Output of a DFT surrogate.

We ran ML-r²SCAN on palladium zinc gallium antimonide (Pd4Zn2GaSb) (P-4m2) and found that its elastic constant (C13) is 136 GPa.